Output of a DFT surrogate for real and hypothetical materials:

[ML-r²SCAN+rVV10] Ag20H39N5S7 (P1): electron effective mass = 0.55 m_e
[ML-r²SCAN+U] KYMn2Ir4O12 (C2/m) (remark: without LO-TO splitting): highest optical phonon frequency at Γ = 661 cm⁻¹